Surrogate-model predictions

crystal & system & functional & binding energy (positive if they attract) (Fermi level at the conduction band's bottom) [eV] \\
\hline
4H-SiC & boron–gallium complex (B_{C}–Ga_{C}) & ML-estimated HSE06 & -0.44 \\